Surrogate-model predictions

1. Fm-3m K2Se (111)/R-3m MgB9N (0001) interface: ML-predicted r2SCAN+rVV10 work of separation 0.98 J m-2
2. Pm-3m ScPt (110)/Fm-3m PtIn2 (111) interface: ML-predicted r2SCAN+rVV10 work of separation 1.86 J m-2
3. Pnnm Ti2Se (100)/I4_1/a CaWO4 (112) interface: ML-predicted r2SCAN+rVV10 (remark: this method failed a lab check: work of separation) work of separation 1.63 J m-2
4. I222 Ag2BaSnSe4(001) on I41/a SrWO4(101): ML-predicted r2SCAN+rVV10 work of separation 0.37 J m-2
5. Fm-3m HfC (100)/P6/mmm LaZn5 (10-10) interface: ML-predicted r2SCAN+rVV10 work of separation 2.19 J m-2
6. Pnma Co2Si (100)/Pm-3n W (100) interface: ML-predicted r2SCAN+rVV10 work of separation 6.01 J m-2
7. Fm-3m KF(100) on Pnma YCuS2(100): ML-predicted r2SCAN+rVV10 work of separation 0.49 J m-2
8. P6_3/mmc Dy (10-10)/Fd-3m ZnAl2O4 (100) interface: ML-predicted r2SCAN+rVV10 (remark: this method failed a lab check: work of separation) work of separation 3.63 J m-2
9. Fd-3m LaNi2 (100)/P6_3/mmc Ta2GaC (0001) interface: ML-predicted r2SCAN+rVV10 work of separation 3.89 J m-2
10. R-3m HgIn (01-12)/Fm-3m YB12 (100) interface: ML-predicted r2SCAN+rVV10 work of separation 1.55 J m-2
11. Pm-3m CoAl(111) on P4/mmm CuAu(110): ML-predicted r2SCAN+rVV10 work of separation 3.35 J m-2
12. Pd (111)/ZrO2 (001) (baddeleyite type): ML-predicted r2SCAN+rVV10 (remark: this method failed a lab check: a work of adhesion's change between two substrates) work of separation 1.37 J m-2